crystal	space group	system	theory	remark	result
glassy TiO$_{2}$-ZrO$_{2}$ (25 mol% ZrO$_{2}$, balance TiO$_{2}$)	-	-	ML-r2SCAN+rVV10	a learned potential made the glass	Young's modulus E 129 GPa
Sn(101)/monolayer PtSe$_{2}$ contact	-	-	ML-r2SCAN+rVV10 with HSE06 band edges	this method failed a lab check	electron barrier height 0.73 eV
Lu$_{3}$Mg$_{8}$B$_{28}$Ir$_{28}$C	I4/mmm	-	ML-DFT-r2SCAN	-	bulk modulus B 237 GPa
Li$_{2}$CuN	P$\bar{3}$m1	-	ML-DFT-r2SCAN	-	modulus of elasticity in shear 48.0 GPa
glassy Ta$_{2}$O$_{5}$-SiO$_{2}$-Al$_{2}$O$_{3}$-P$_{2}$O$_{5}$ (molar ratio 26.7:47.3:17.6:8.4)	-	-	ML-r2SCAN+rVV10	a learned potential made the glass	formation energy per atom -2.95 eV atom⁻¹
Ga$_{4}$SbAs$_{3}$	P$\bar{4}$3m	C on the Sb site, in the growth limit that most favours this defect	ML-r2SCAN+rVV10 with HSE06 band edges	further charges may be stable	defect formation enthalpy with the Fermi energy at midgap 1.28 eV
CuInMo$_{2}$O$_{8}$	C2/c	-	ML-DFT-r2SCAN	-	static dielectric constant ε$_{0}$ 22.5
glassy Se$_{59}$Ti$_{41}$	-	-	ML-r2SCAN with HSE06's shift	a learned potential made the glass; this method failed a lab check	estimated E$_{Tauc}$ 2.01 eV
Ag(001) on BaF$_{2}$(110) (fluorite type)	-	-	ML-r2SCAN+rVV10 with HSE06 band edges	-	electron barrier height 3.89 eV
K3Cr14Sb2Au3Se28	Pm	at 300 K	ML-DFT-r2SCAN	-	κ$_{lat}$ without phonon-isotope scattering 0.96 W/mK
Li$_{2}$Si$_{2}$AsS$_{6}$	P1	-	ML-DFT-r2SCAN	-	hole effective mass m$_{h}$* 2.92 m0
Sr2Cu3P4	P4/mmm	-	ML-DFT-r2SCAN	-	plasma frequency ω$_{p}$ 3.29 eV